Estimated by a model fitted to DFT

[estimated HSE] m-HfO₂, Be–vacancy complex (Beᵢ–Va_O): complex binding energy for (Va_O–Beᵢ)[4+] formed from Va_O[2+] + Beᵢ[2+] (energy cost of separating the pair) = -0.74 eV
[ML-HSE] BN (space group F-43m), interstitial H next to interstitial K: complex binding energy for p-type limit, EF = Ev (energy cost of separating the pair) = -0.08 eV
[ML-predicted HSE] tetragonal rutile SnO₂, Zr–C complex (Zr_Sn–C_O): complex binding energy for EF = Ev + Eg/2 (energy cost of separating the pair) = 0.33 eV
[ML-estimated HSE] ZnTe (space group F-43m), As on Zn's site next to Re on Zn's site: complex binding energy for p-type limit, EF = Ev (energy cost of separating the pair) = -0.1 eV
[ML-HSE] wurtzite GaN (space group P63mc), Ga on N's site next to a vacancy of Ga: complex binding energy for (Ga_N–Va_Ga)[0] formed from Ga_N[+] + Va_Ga[−] (energy cost of separating the pair) = 6.17 eV
[ML-predicted HSE] α-quartz SiO₂ (space group P3₂21), Li–As complex (Liᵢ–As_Si): complex binding energy for (As_Si–Liᵢ)[0] formed from As_Si[−] + Liᵢ[+] (energy cost of separating the pair) = 1.79 eV
[surrogate HSE] 4H-SiC, Ti–Re complex (Ti_Si–Re_C): complex binding energy for (Re_C–Ti_Si)[2+] formed from Re_C[2+] + Ti_Si[0] (energy cost of separating the pair) = 0.96 eV
[estimated HSE] anatase TiO2 (space group I41/amd), Re on Ti's site next to interstitial Na: complex binding energy for Fermi level at the host's own trapped hole's level (energy cost of separating the pair) = -0.24 eV
[surrogate HSE] cubic ZnS, Se–P complex (Se_S–P_S): complex binding energy for (P_S–Se_S)[0] formed from P_S[0] + Se_S[0] (energy cost of separating the pair) = 0.17 eV
[estimated HSE] bixbyite In₂O₃ (space group Ia3̄), Mg–Be complex (Mg_In–Be_In): complex binding energy for EF = Ev + Eg/2 (energy cost of separating the pair) = 0.24 eV
[ML-estimated HSE] wurtzite AlN (space group P6₃mc), Mn–Ge complex (Mn_Al–Ge_Al): complex binding energy for neutral pair from neutral constituents (energy cost of separating the pair) = 3.54 eV
[estimated HSE] hexagonal GeO₂, H–W complex (Hᵢ–W_Ge): complex binding energy for (W_Ge–Hᵢ)[−] formed from W_Ge[0] + Hᵢ[−] (energy cost of separating the pair) = 0.97 eV
[ML-predicted HSE] diamond cubic Si (space group Fd3̄m), complex formed by a vanadium interstitial and a Mn interstitial: complex binding energy for (Mnᵢ–vanadiumᵢ)[2+] formed from Mnᵢ[+] + vanadiumᵢ[+] (energy cost of separating the pair) = 0.64 eV
[ML-estimated HSE] diamond-cubic Ge (space group Fd-3m), interstitial F next to interstitial Na: complex binding energy for p-type limit, EF = Ev (energy cost of separating the pair) = 0.29 eV
[ML-HSE] monoclinic ZrO₂ (space group P2₁/c), Ni–Ga complex (Niᵢ–Ga_Zr): complex binding energy for (Ga_Zr–Niᵢ)[+] formed from Ga_Zr[−] + Niᵢ[2+] (energy cost of separating the pair) = 1.18 eV
[ML-predicted HSE] zincblende GaAs (space group F4̄3m), Mg–K complex (Mg_Ga–K_Ga): complex binding energy for (K_Ga–Mg_Ga)[3−] formed from K_Ga[2−] + Mg_Ga[−] (energy cost of separating the pair) = -0.52 eV
[surrogate HSE] monoclinic Ga₂O₃, H–Cd complex (Hᵢ–Cd_Ga): complex binding energy for neutral pair from neutral constituents (energy cost of separating the pair) = 3.96 eV
[surrogate HSE] B1 MgO, Ga–C complex (Ga_Mg–C_O): complex binding energy for (C_O–Ga_Mg)[7+] formed from C_O[6+] + Ga_Mg[+] (energy cost of separating the pair) = -2.01 eV
[ML-predicted HSE] cubic Y2O3 (space group Ia-3), Se on O's site next to interstitial H: complex binding energy for (Se_O–Hᵢ)[+] formed from Se_O[0] + Hᵢ[+] (energy cost of separating the pair) = 0.35 eV
[ML-predicted HSE] rhombohedral LaAlO3 (space group R-3c), As on Al's site next to interstitial H: complex binding energy for (As_Al–Hᵢ)[−] formed from As_Al[0] + Hᵢ[−] (energy cost of separating the pair) = 0.67 eV
[surrogate HSE] zincblende BAs, N–Y complex (Nᵢ–Y_B): complex binding energy for neutral pair from neutral constituents (energy cost of separating the pair) = 0.38 eV
[ML-HSE] sapphire (Al₂O₃), Mn–Mg complex (Mn_Al–Mg_Al): complex binding energy for EF = Ev + Eg/2 (energy cost of separating the pair) = -0.43 eV
[ML-estimated HSE] cubic GaP, F–Ta complex (Fᵢ–Ta_Ga): complex binding energy for (Ta_Ga–Fᵢ)[−] formed from Ta_Ga[0] + Fᵢ[−] (energy cost of separating the pair) = 0.49 eV
[ML-HSE] hexagonal La₂O₃ (space group P3̄m1), F–Co complex (Fᵢ–Coᵢ): complex binding energy for neutral pair from neutral constituents (energy cost of separating the pair) = 3.48 eV